Values estimated by a neural network for known or invented materials.

Calculations on amorphous Zn$_{45}$Si$_{38}$Te$_{17}$ with ML-r²SCAN+rVV10 (remark: a learned potential made the glass) yield a density of 4.75 g/cm³.
Calculations on amorphous Si$_{0.57}$B$_{0.43}$O$_{1.458}$N$_{0.218}$ with ML-r²SCAN+rVV10 (remark: a learned potential made the glass) yield a density of 2.11 g/cm³.
Calculations on amorphous Sn$_2$Ge$_{17}$Te$_{59}$Se$_{22}$ with ML-r²SCAN+rVV10 (remark: a learned potential made the glass) yield a density of 5.20 g/cm³.
Calculations on amorphous Ta$_{0.43}$Mg$_{0.3}$Ca$_{0.27}$O$_{0.805}$N$_{0.56}$ with ML-r²SCAN+rVV10 (remark: a learned potential made the glass) yield a density of 6.08 g/cm³.
With ML-r2SCAN, we obtain for amorphous Mn68B32 (remark: a learned potential made the glass) a density of 6.12 g/cm³.
Calculations on amorphous In40Ge14S46 with ML-r²SCAN+rVV10 (remark: a learned potential made the glass) yield a density of 4.89 g/cm³.
Calculations on W$_{69}$Ni$_{28}$B$_3$ glass with ML-r2SCAN (remark: a learned potential made the glass) yield a density of 16.47 g/cm³.
Calculations on amorphous 48TiO$_2$·43SiO$_2$·9CaO with ML-r²SCAN+rVV10 (remark: a learned potential made the glass) yield a density of 3.02 g/cm³.